Machine-learning estimates, not calculations

Task: estimate the ML-estimated r2SCAN+rVV10 result for the ZrPtGe(100) [Pnma]/LaAlO3(110) [Pm-3m] interface (remark: this method failed a lab check: work of separation).
Answer: work of separation 2.29 J m-2

Task: estimate the ML-estimated r2SCAN+rVV10 result for the MoP(10-10) [P-6m2]/HfSe2(0001) [P-3m1] interface (remark: this method failed a lab check: work of separation).
Answer: work of separation 0.43 J m-2